Estimated by a model fitted to DFT

formula, functional, remark, work of separation [J/m²]
HfSi₂(010) on KI(110), ML-estimated r2SCAN+rVV10, this method failed a lab check: work of separation, 0.29
Ni₂Ge(001) on TiTe₂(0001), ML-estimated r2SCAN+rVV10, -, 1.45